glassy As–Sb–Se (20 at.% As, 41 at.% Sb and 39 at.% Se) by ML-r2SCAN with HSE06's shift (remark: a learned potential made the glass; this method failed a lab check) → predicted Tauc bandgap E<sub>g</sub> 0.8 eV
amorphous Zr59Hf41 oxynitride with 34% N by ML-r2SCAN with HSE06's shift (remark: a learned potential made the glass; this method failed a lab check) → predicted Tauc bandgap E<sub>g</sub> 3.3 eV
glassy Ta<sub>0.72</sub>Hf<sub>0.15</sub>Y<sub>0.13</sub>O<sub>x</sub> by ML-r2SCAN with HSE06's shift (remark: a learned potential made the glass; this method failed a lab check) → predicted Tauc bandgap E<sub>g</sub> 4.8 eV
glassy Al<sub>0.74</sub>Hf<sub>0.09</sub>Nb<sub>0.09</sub>La<sub>0.08</sub>O<sub>x</sub> by ML-r2SCAN with HSE06's shift (remark: a learned potential made the glass; this method failed a lab check) → predicted Tauc bandgap E<sub>g</sub> 4.7 eV
glassy Ti<sub>0.69</sub>La<sub>0.31</sub>O<sub>x</sub> by ML-r2SCAN with HSE06's shift (remark: a learned potential made the glass; this method failed a lab check) → predicted Tauc bandgap E<sub>g</sub> 4.3 eV
glassy La<sub>0.57</sub>Zn<sub>0.43</sub>O<sub>x</sub> by ML-r2SCAN with HSE06's shift (remark: a learned potential made the glass; this method failed a lab check) → predicted Tauc bandgap E<sub>g</sub> 4.0 eV
amorphous As18P14Sb13Te55 by ML-r2SCAN with HSE06's shift (remark: a learned potential made the glass; this method failed a lab check) → predicted Tauc bandgap E<sub>g</sub> 0.6 eV
glassy lanthanum boron oxynitride (La<sub>0.57</sub>B<sub>0.43</sub>O<sub>1.225</sub>N<sub>0.183</sub>) by ML-r2SCAN with HSE06's shift (remark: a learned potential made the glass; this method failed a lab check) → predicted Tauc bandgap E<sub>g</sub> 4.6 eV
glassy Ta–As–Se (28 at.% Ta, 16 at.% As and 56 at.% Se) by ML-r2SCAN with HSE06's shift (remark: a learned potential made the glass; this method failed a lab check) → predicted Tauc bandgap E<sub>g</sub> 1.8 eV
glassy Y–S (8 at.% Y and 92 at.% S) by ML-r2SCAN with HSE06's shift (remark: a learned potential made the glass; this method failed a lab check) → predicted Tauc bandgap E<sub>g</sub> 2.4 eV
amorphous Ge34Sb26Te17Se23 by ML-r2SCAN with HSE06's shift (remark: a learned potential made the glass; this method failed a lab check) → predicted Tauc bandgap E<sub>g</sub> 0.4 eV
glassy Zr<sub>0.7</sub>La<sub>0.23</sub>Ti<sub>0.07</sub>O<sub>x</sub> by ML-r2SCAN with HSE06's shift (remark: a learned potential made the glass; this method failed a lab check) → predicted Tauc bandgap E<sub>g</sub> 4.8 eV
amorphous Hf48Zr34Sr18 oxide by ML-r2SCAN with HSE06's shift (remark: a learned potential made the glass; this method failed a lab check) → predicted Tauc bandgap E<sub>g</sub> 5.3 eV
amorphous Si43Al30B15Ca12 oxide by ML-r2SCAN with HSE06's shift (remark: a learned potential made the glass; this method failed a lab check) → predicted Tauc bandgap E<sub>g</sub> 6.8 eV
glassy In–Ge–As–Te (27 at.% In, 13 at.% Ge, 41 at.% As and 19 at.% Te) by ML-r2SCAN with HSE06's shift (remark: a learned potential made the glass; this method failed a lab check) → predicted Tauc bandgap E<sub>g</sub> 0.5 eV
amorphous As46Sn6Te48 by ML-r2SCAN with HSE06's shift (remark: a learned potential made the glass; this method failed a lab check) → predicted Tauc bandgap E<sub>g</sub> 0.6 eV